# Approximate values from a learned model for materials that may not exist (not simulated directly)

[ML-r2SCAN meta-GGA] Ti₃(CN₂)₄ [P6₃/mmc, hexagonal]: bulk modulus K = 120 GPa